README: all listed values are machine-learned estimates of what the stated method would give and should not be cited as calculations or measurements. Some random noise has been added.

Using surrogate HSE06, we find that the binding energy (separated minus paired, all defects neutral) for C on the Si sublattice paired with one Ta atom in an interstitial position at nearest-neighbour distance in β-Si3N4 is 2.67 eV.
The entry for the nearest-neighbour pair of Mg at a site normally held by Cu and the As-on-Cu substitution in Cu2O (Pn-3m) records the surrogate HSE06 binding energy (separated minus paired, all defects neutral) as 2.09 eV.
Based on surrogate HSE06, the binding energy for the W_i defect and substitutional F on the O site side by side in SnO2 (P42/mnm) (remark: all defects neutral) is estimated at about -0.5 eV.
Using surrogate HSE06, we find that the binding energy for the 1NN complex of the Sc_i defect with F at a site normally held by O in La2O3 (P-3m1) (remark: all defects neutral) is 0.6 eV.
What does surrogate HSE06 give for the pair binding strength (energy by which the neutral pair lies below its separate neutral constituents) of the first-neighbour pair formed by the Fe-on-B substitution and one N atom in an interstitial position in BN (F-43m)? about 1.2 eV.
Here the defect binding energy (pair and separate parts all uncharged, positive means bound) for the Ti monovacancy next to In at a site normally held by Sr in SrTiO3 (I4/mcm) is given by surrogate HSE06 as 4.10 eV.
Using surrogate HSE06, we find that the binding energy for the nearest-neighbour pair of the Cd-on-Al substitution and Co occupying one Al site in zinc-blende AlAs (remark: all defects neutral) is 0.47 eV.
The surrogate HSE06 pair binding energy (neutral charge states, negative if unbound) for the Zn vacancy paired with an extra Ag atom between lattice sites at nearest-neighbour distance in zinc-blende ZnTe is about 3.5 eV.
The short answer is that the surrogate HSE06 defect-pair binding energy for P at a site normally held by Al paired with a single Si atom replacing O at nearest-neighbour distance in Al2O3 (C2/m) (remark: all defects neutral) is about 3.22 eV.
